Estimates for ideal, clean interfaces

Formula	Theory	Remark	Ideal work of separation [J/m²]
Nb-terminated NbB2(0001) (aluminium diboride structure)/Sc(0001) interface	ML-estimated r²SCAN+rVV10	this method has passed no lab check, and failed one on pairs that react	4.05
Nb2C(100) (Pnma) on Ru5Si3(100) (Pbam)	ML-estimated r²SCAN+rVV10	-	4.92